monoclinic Sr6TlCo5Ru3O22 [C2/m] | ML-r²SCAN+U | Debye temperature from the first moment of the phonon density of states: 595 K